Surrogate-model predictions

## hexagonal La2O3 in P-3m1, Li on La's site next to Nb on La's site
ML-predicted HSE06 results
remark: shallow levels aren't counted
(2+/0) thermodynamic transition level above the valence band edge: 1.15 eV

## hexagonal BN in #194, interstitial Y diffusion, 3+ charge state
ML-predicted HSE06 results
migration barrier: 0.83 eV

## fcc Ni in #225, V_Ni-mediated Hf_Ni diffusion
ML-predicted r²SCAN results
migration barrier: 1.37 eV

## bixbyite In2O3, nearest-neighbor Mo_In–Cl_O pair
estimated HSE06 results
Eb for Fermi level at the host's own trapped hole's level (> 0 is attractive): -1.34 eV

## 2H-MoS2 in P63/mmc, interstitial H next to interstitial O
ML-estimated HSE06 results
Eb for H_i[0] + O_i[0] ⇌ (H_i-O_i)[0] (> 0 is attractive): 0.31 eV

## rutile TiO2 in P42/mnm, Hf on Ti's site next to interstitial Ni
ML-predicted HSE06 results
remark: shallow levels aren't counted
(2+/+) thermodynamic transition level above the valence band edge: 1.78 eV

## monoclinic HfO2, nearest-neighbor H_i–Be_Hf pair
ML-HSE06 results
Eb for Be_Hf[2−] + H_i[+] ⇌ (Be_Hf-H_i)[−] (> 0 is attractive): 1.56 eV

## 4H-SiC in P63mc, Hf on C's site next to Ti on Si's site
ML-HSE06 results
remark: shallow levels aren't counted
donor ionization energy (+/0): 1.61 eV

## orthorhombic NiSi in #62, V_Si-mediated Ga_Si diffusion
estimated r²SCAN results
migration barrier: 1.68 eV

## Al2O3 in R-3c, Se migration by the interstitial mechanism, corundum, charge +6
ML-predicted r²SCAN results
migration barrier: 4.53 eV

## diamond cubic Si in Fd-3m, interstitial Na next to interstitial O
surrogate HSE06 results
Eb for n-type limit, EF = Ec (> 0 is attractive): 0.35 eV

## β-Ga2O3 in #12, interstitial vanadium diffusion, 1+ charge state
ML-estimated r²SCAN results
migration barrier: 0.51 eV

## zinc blende CdTe in #216, V_Cd-mediated Si_Cd diffusion, neutral charge state
surrogate r²SCAN results
migration barrier: 2.1 eV

## tetragonal O2Zr in #137, V_Zr-mediated Sc_Zr diffusion, 5- charge state
ML-r²SCAN results
migration barrier: 2.97 eV

## wurtzite GaN, nearest-neighbor Li_i–Ge_Ga pair
estimated HSE06 results
remark: shallow levels aren't counted
(2+/0) thermodynamic transition level above the valence band edge: 3.19 eV

## cubic TeZn in #216, nearest-neighbor Mo_Zn–Hf_Zn pair
ML-predicted HSE06 results
Eb for Hf_Zn[+] + Mo_Zn[0] ⇌ (Hf_Zn-Mo_Zn)[+] (> 0 is attractive): 0.38 eV

## alpha-BeO, nearest-neighbor Si_Be–Lu_Be pair
estimated HSE06 results
Eb for Lu_Be[−] + Si_Be[0] ⇌ (Lu_Be-Si_Be)[−] (> 0 is attractive): 2.54 eV

## alpha-Ge, nearest-neighbor Be_i–V_Ge pair
ML-HSE06 results
remark: shallow levels aren't counted
(−/2−) thermodynamic transition level above the valence band edge: 0.32 eV

## wurtzite AlN in P63mc, B on Al's site next to interstitial Fe
ML-predicted HSE06 results
Eb for neutral defects (> 0 is attractive): 0.8 eV

## zinc blende GaP, nearest-neighbor F_i–Mg_Ga pair
ML-estimated HSE06 results
Eb for neutral defects (> 0 is attractive): 1.45 eV

## CuAu-I ordered In0.5Ga0.5As, nearest-neighbor W_Ga–S_As pair, ordered mixed crystal
surrogate HSE06 results
Eb for S_As[+] + W_Ga[+] + 2 e⁻ ⇌ (S_As-W_Ga)[0] (> 0 is attractive): 0.07 eV

## cubic O3Y2 in #206, nearest-neighbor P_O–Ca_Y pair
ML-estimated HSE06 results
Eb for neutral defects (> 0 is attractive): 2.66 eV

## alpha-OSn in #129, nearest-neighbor V_Sn–C_O pair
ML-estimated HSE06 results
remark: shallow levels aren't counted
(3+/2+) thermodynamic transition level above the valence band edge: 0.36 eV

## zircon-type HfO4Si, nearest-neighbor V_Si–Cl_O pair
ML-estimated HSE06 results
Eb for neutral defects (> 0 is attractive): 7.83 eV

## α-quartz O2Si in #154, nearest-neighbor F_i–V_Si pair
ML-HSE06 results
remark: shallow levels aren't counted
acceptor ionization energy (0/−): 2.59 eV

## zinc blende Si0.5Ge0.5, nearest-neighbor Fe_i–P_Ge pair, ordered mixed crystal
ML-predicted HSE06 results
Eb for P_Ge[+] + Fe_i[0] ⇌ (P_Ge-Fe_i)[+] (> 0 is attractive): 0.08 eV

## orthorhombic N2OSi2 in #36, nearest-neighbor V_Si–Sc_Si pair
ML-estimated HSE06 results
Eb for Sc_Si[−] + V_Si[−] ⇌ (Sc_Si-V_Si)[2−] (> 0 is attractive): 0.65 eV

## beta-Si3N4 in P63/m, Lu on Si's site next to a vacancy of N
surrogate HSE06 results
remark: shallow levels aren't counted
acceptor ionization energy (0/−): 3.31 eV

## α-quartz GeO2 in #152, interstitial C diffusion, 4+ charge state
ML-predicted r²SCAN results
migration barrier: 1.4 eV

## zinc blende SeZn in #216, interstitial Zr diffusion, 1+ charge state
ML-estimated HSE06 results
migration barrier: 1.44 eV

## rhombohedral LiO3Ta in #161, interstitial W diffusion, 3+ charge state
surrogate r²SCAN results
migration barrier: 2.8 eV

## tetragonal O3SrTi in #140, nearest-neighbor Zr_Sr–Cl_O pair
ML-predicted HSE06 results
Eb for Cl_O[+] + Zr_Sr[0] ⇌ (Cl_O-Zr_Sr)[+] (> 0 is attractive): 0.1 eV